Approximate values from a learned model

| compound | space group | system | method | ΔE$_{f}$ [eV] |
|---|---|---|---|---|
| BaGeN2 | C2/c | neutral N vacancy, N-rich | ML-DFT-r2SCAN | 1.98 |
| Zr2GaPC4 | Pmn21 | neutral C vacancy, C-rich | ML-DFT-r2SCAN | 0.28 |